Neural-network predictions (not calculations).

1. Ba2MgWO6 (110) contacted by Ni3P (110): ML-r2SCAN+rVV10 with HSE06 band edges (remark: this method failed a lab check) n-type SBH 0.73 eV
2. I4/mcm W2B(001) on Fd-3m ZnAl2O4(111): ML-r2SCAN+rVV10 with HSE06 band edges (remark: this method failed a lab check) n-type SBH 1.84 eV
3. Lu2O3 (110) contacted by RhTe (10-10): ML-r2SCAN+rVV10 with HSE06 band edges (remark: this method failed a lab check) n-type SBH 3.17 eV
4. R32 Ni3Se2(10-11) on Ia-3d Y3Al5O12(110): ML-r2SCAN+rVV10 with HSE06 band edges (remark: this method failed a lab check) n-type SBH 3.07 eV
5. CaIn2P2 (0001) contacted by WP2 (111): ML-r2SCAN+rVV10 with HSE06 band edges (remark: this method failed a lab check) n-type SBH 1.08 eV
6. MgSiN2 (010) contacted by Cd (0001): ML-r2SCAN+rVV10 with HSE06 band edges (remark: this method failed a lab check) n-type SBH 2.84 eV
7. P21/m Nb2Se3(10-1) on P2/c YTaO4(010): ML-r2SCAN+rVV10 with HSE06 band edges (remark: this method failed a lab check) n-type SBH 1.65 eV
8. Pm-3n Nb3Te(111) on P2/c ScTaO4(110): ML-r2SCAN+rVV10 with HSE06 band edges (remark: this method failed a lab check) n-type SBH 1.25 eV
9. Cu3NbSe4 (100) contacted by Lu (10-11): ML-r2SCAN+rVV10 with HSE06 band edges (remark: this method failed a lab check) n-type SBH 0.75 eV
10. I4/mcm Hf2Ge(112) on R-3c Fe2O3(01-12): ML-r2SCAN+rVV10 with HSE06 band edges (remark: this method failed a lab check) n-type SBH 1.08 eV
11. SrAs (10-10) contacted by Pd (111): ML-r2SCAN+rVV10 with HSE06 band edges (remark: this method failed a lab check) n-type SBH 0.06 eV
12. trigonal Si3N4 (10-10) contacted by FeCo (110): ML-r2SCAN+rVV10 with HSE06 band edges (remark: this method failed a lab check) n-type SBH 4.09 eV
13. Fm-3m NiSi2(111) on P-4m2 AlGaAs2(100) [zincblende (110)]: ML-r2SCAN+rVV10 with HSE06 band edges (remark: this method failed a lab check) n-type SBH 0.92 eV
14. BaS3 (100) contacted by PrCd (100): ML-r2SCAN+rVV10 with HSE06 band edges (remark: this method failed a lab check; 4f levels left out) n-type SBH 0.83 eV
15. AlInP2 (112) [zincblende (110)] contacted by Ti2N (110): ML-r2SCAN+rVV10 with HSE06 band edges (remark: this method failed a lab check) n-type SBH 1.03 eV
16. Cu3VS4 (110) contacted by ZrC (100): ML-r2SCAN+rVV10 with HSE06 band edges (remark: this method failed a lab check) n-type SBH 0.97 eV